Properties predicted by machine learning.

ML-r2SCAN run on (100)-oriented monoclinic samarium disilicate surface [P21/m] (remark: 4f levels left out) finished: IP = 6.62 eV
ML-r2SCAN run on (10-14)-oriented trigonal Sr2Zn4N3Cl3 surface [P-3m1] finished: IP = 4.13 eV
ML-r2SCAN run on (101)-oriented orthorhombic SrNdAgO2S surface [Pnma] (remark: 4f levels left out) finished: IP = 4.28 eV
ML-r2SCAN run on (100)-oriented triclinic ZnSn2PbO6 surface [P1] finished: IP = 5.74 eV
ML-r2SCAN+rVV10 run on (01-12)-oriented rhombohedral gallium fluoride surface [R-3c] finished: IP = 10.16 eV
ML-r2SCAN run on (101)-oriented monoclinic hafnium(IV) nitride surface [C2/m] finished: IP = 4.94 eV
ML-r2SCAN run on (110)-oriented cubic BaSrZrSnO6 surface [F-43m] finished: IP = 6.06 eV
ML-r2SCAN+U run on (001)-oriented orthorhombic RuAsO3 surface [Pnma] finished: IP = 4.92 eV
ML-r2SCAN+rVV10 run on (114)-oriented tetragonal ZnHfN2 surface [I4/mmm] finished: IP = 4.23 eV
ML-r2SCAN run on (10-10)-oriented trigonal MnSnWO6 surface [P-31c] finished: IP = 5.79 eV
ML-r2SCAN+rVV10 run on (102)-oriented tetragonal Si3O4N2H2 surface [I-42d] finished: IP = 6.28 eV
ML-r2SCAN+U run on (110)-oriented cubic Ba2NiUO6 surface [Fm-3m] finished: IP = 5.52 eV